Values estimated by a neural network.

an ML model of a dielectric-dependent hybrid + SOC run on junction between β-Al₁.₂₅Ga₀.₇₅O₃ and β-Al₀.₅In₀.₂₅Ga₁.₂₅O₃ (substrate: β-Al₀.₇₅Ga₁.₂₅O₃(2̄01)) (remark: this method failed a lab check) finished: electron barrier from the first layer into the second = -0.8 eV
an ML model of a dielectric-dependent hybrid + SOC run on CaHfO3/La0.5Bi0.5ScO3 on Ba0.5Sr0.5Sn0.25Ge0.75O3(001) (remark: this method failed a lab check) finished: electron barrier from the first layer into the second = -1.5 eV